Estimates for ideal, clean interfaces

## Fm-3m Cu(110) on I4/mmm K2HgO2(110)
surrogate r2SCAN+rVV10 results
remark: this method failed a lab check: work of separation
work of separation: 1.35 J/m²

## Pd(111)–Ta3N5(011) (pseudobrookite structure) interface
surrogate r2SCAN+rVV10 results
remark: this method failed its lab check
work of separation: 1.83 J/m²

## Fm-3m LaH2(111) on Pnnm NiSb2(010)
surrogate r2SCAN+rVV10 results
work of separation: 1.52 J/m²

## TaB2(0001) (P6/mmm)/ZnSe(111)B (F-43m) stack
surrogate r2SCAN+rVV10 results
remark: this method failed a lab check: work of separation
work of separation: 2.63 J/m²

## KBr(100) (Fm-3m)/GdNbO4(110) (C2/c) stack
surrogate r2SCAN+rVV10 results
work of separation: 0.58 J/m²

## Pnma Nb2C(100) on P42/mmc PtS(101)
surrogate r2SCAN+rVV10 results
remark: this method failed a lab check: work of separation
work of separation: 2.87 J/m²

## Im-3m W(110) on P2/c ScTaO4(110)
surrogate r2SCAN+rVV10 results
remark: this method failed a lab check: work of separation
work of separation: 1.41 J/m²

## Mo3Ge(100) (Pm-3n)/BN(100) (F-43m) stack
surrogate r2SCAN+rVV10 results
remark: this method failed a lab check: work of separation
work of separation: 3.61 J/m²